Provenance: each value below was estimated by a machine-learned model emulating the named method, and none was calculated or measured. Some random noise has been added.

Estimated HSE06 puts the binding energy (positive if they attract) (between neutral defects) for Cu<sub>i</sub>-C<sub>Ge</sub> in zincblende Si<sub>0.5</sub>Ge<sub>0.5</sub> (ordered alloy phase) at 0.31 eV.
Result for the complex formed when the S_i defect joins the Sn3V cluster in diamond cubic Si, estimated HSE06 level, attachment energy (one extra neutral interstitial joining a neutral cluster, positive if bound): 3.5 eV.
Applied to a defect pair of a substitutional C atom and a substitutional Pt atom in diamond-cubic germanium (Fd-3m, No. 227), estimated HSE06 gives the E_bind (energy released on pairing) for neutral defects as 0.1 eV.
Applied to B on Si's site next to interstitial N in zinc-blende SiGe (F-43m, an ordered alloy), estimated HSE06 gives the binding energy (positive if they attract) (between neutral defects) as 1.0 eV.
We report the estimated HSE06 E_bind for neutral defects (energy released on pairing) for a substitutional F atom next to Au at an interstitial site in diamond cubic Si (Fd-3m) as 3.33 eV.
Next is the complex formed when tungsten at an interstitial site joins a dopant-vacancy complex of composition Zn4V in diamond-cubic Ge (Fd-3m) (remark: all defects neutral), where estimated HSE06 puts the interstitial trapping energy at 2.3 eV.
With the estimated HSE06 functional, the pair binding energy (energy cost of separating the pair) for neutral pair from neutral constituents for Ba on Si's site next to interstitial N in diamond cubic Si (Fd-3m) works out to 1.97 eV.
The binding energy of the complex (neutral defects, positive if bound) that estimated HSE06 assigns to a cobalt atom occupying a silicon lattice site neighboring a lithium atom occupying a silicon lattice site in zinc-blende SiGe (F-43m, cubic, ordered alloy phase) is 0.48 eV.
With the estimated HSE06 functional, the incremental binding energy (separate cluster and interstitial minus the combined complex, all neutral) for the complex formed when zirconium at an interstitial site joins a vacancy whose nearest neighbours include four Sb in diamond-cubic Ge works out to 1.4 eV.
For a system consisting of the fluorine-nickel pair (F_i–Ni_Ge) in zinc-blende SiGe (an ordered alloy), the estimated HSE06 association energy (isolated defects minus complex) for neutral pair from neutral constituents is 0.55 eV.
For reference, the estimated HSE06 pairing energy (neutral defects, positive if bound) for the Bi_Si-Cd_Si associate in silicon-I is 1.9 eV.
The estimated HSE06 functional places the binding energy (positive if they attract) (between neutral defects) for the Co_Si–Co_Si complex in diamond cubic Si at 0.6 eV.
As for the gold interstitial added to the CV cluster in germanium (Ge) (remark: all defects neutral), the interstitial-to-cluster binding energy with estimated HSE06 comes out at about 5.1 eV.
Estimated HSE06 puts the interstitial trapping energy (energy before capture minus energy after, neutral charge states throughout) for the complex formed when the copper interstitial joins a cluster of one Te substituted next to a vacancy in diamond cubic Si (Fd-3m) at 2.98 eV.
The value we adopt for the estimated HSE06 binding energy of the complex for neutral pair from neutral constituents (energy cost of separating the pair) of Hf on Ge's site next to interstitial C in diamond-cubic Ge (Fd-3m) is 1.9 eV.
Our estimated HSE06 estimate of the interstitial-to-cluster binding energy for an interstitial tantalum atom bound to the Zn4V cluster in diamond cubic Si (Fd-3m) (remark: all defects neutral) is 1.85 eV.
The estimated HSE06 number for the binding energy of the complex (neutral defects, energy cost of separating the pair) of a palladium–manganese defect pair (Pdᵢ–Mn_Ge) in zinc-blende Si₀.₅Ge₀.₅ (alloy in an ordered configuration) is 1.9 eV.
